Rough figures, taken from calculations and perturbed at random

ferroelectric orthorhombic hafnium(IV) oxide, La–vacancy defect pair (LaHf–VO)
functional: approximate DFT-HSE06
transition level ε(+/0) measured from the VBM: 4.31 eV